Approximate values: calculated results with some random noise added.

The hole barrier for ScCu on a Ga2AsP(001) substrate (remark: this method failed its lab check), according to approximate r2SCAN with HSE06 band edges, is 0.68 eV.
Result for Hf2Cu on a β-Ga2O3(010) substrate (remark: this method failed its lab check), approximate r2SCAN with HSE06 band edges level, hole barrier: about 4.5 eV.
What does approximate r2SCAN+rVV10 with HSE06 band edges give for the hole barrier of a hexagonal TaSi2(10-10)/orthorhombic CaZrO3(001) Schottky contact (remark: this method failed a lab check: a barrier's change between two metals on one substrate)? 4.69 eV.
Estimated hole barrier for a hexagonal LaCu2(10-10)/orthorhombic PbZrO3(100) Schottky contact (remark: this method failed a lab check: a barrier's change between two metals on one substrate) (approximate r2SCAN+rVV10 with HSE06 band edges): 2.61 eV.
For Nb5Si3 on a Si(100) substrate, with interfacial As (remark: this method failed its lab check), approximate r2SCAN with HSE06 band edges gives the hole barrier as 0.5 eV.
Going by approximate r2SCAN+rVV10 with HSE06 band edges, the hole barrier for the Ti(10-11)–1L-MoSi2N4 interface (remark: this method failed a lab check: a barrier's change between two contacts, against spectra) should be 2.80 eV.
Our approximate r2SCAN+rVV10 with HSE06 band edges estimate of the hole barrier for Fm-3m LuS(100) on Pmc21 AlGaN2(100) [wurtzite (11-20)] (remark: this method failed a lab check: a barrier's change between two metals on one substrate) is 3.79 eV.
[approximate r2SCAN with HSE06 band edges] The hole barrier for CuTe on a c-BN(110) substrate (remark: this method failed its lab check) is 3.53 eV.
What does approximate r2SCAN with HSE06 band edges give for the hole barrier of RuSb on Ge(110) (remark: this method failed its lab check)? about 0.2 eV.
If approximate r2SCAN with hybrid band edges is used for amorphous La0.6Hf0.4O1.46N0.16 on 4H-SiC (remark: a learned potential made the glass), the resulting hole barrier is about 1.0 eV.
With approximate r2SCAN with HSE06 band edges, the hole barrier for WSi2 on O-terminated diamond(110) (remark: this method failed its lab check) is about 1.7 eV.
The value we adopt for the approximate r2SCAN with HSE06 band edges hole barrier of NbNi3 on AlSb(110) (remark: this method failed its lab check) is -0.07 eV.
